compound, space group, theory, "smallest vertical gap relative to the band gap Eg, both from DD-r2SCANH [eV]"
Li2MgCl4, Imma, ML-DD-r2SCANH with spin-orbit coupling, 0.01